Estimates from a network trained on simulations for real and hypothetical materials

Calculations on the interface of In$_{0.4375}$Al$_{0.4375}$Ga$_{0.125}$As with GaSb$_{0.5}$As$_{0.5}$ grown on GaSb(001) with ML-HSE06 + spin-orbit coupling (remark: this method failed a lab check) yield a conduction band offset (GaAs$_{0.5}$Sb$_{0.5}$ relative to In$_{0.4375}$Al$_{0.4375}$Ga$_{0.125}$As) of -0.06 eV.

Calculations on the antimony(0001)–single-layer molybdenum disulfide interface with ML-r2SCAN+rVV10 yield an unrelaxed work of adhesion of 0.26 J/m².